Si₀.₈₄B₀.₁₆O₀.₅₉₁N₀.₈₈₆ glass
functional: ML-r²SCAN
remark: a learned potential made the glass
zero-frequency dielectric constant: 6.3

CdSe/InAs on GaAs(001)
functional: ML-HSE06 + SOC
remark: this method failed a lab check
valence band offset (CdSe relative to InAs): -0.9 eV

AgB₄O₆F [No. 5]
functional: ML-r²SCAN+U
remark: without LO-TO splitting
maximum zone-center phonon frequency (no LO-TO splitting): 1501 cm-1

Zn₄Ta₂O₉ [No. 60]
functional: ML-r²SCAN
high-frequency dielectric constant: 4.5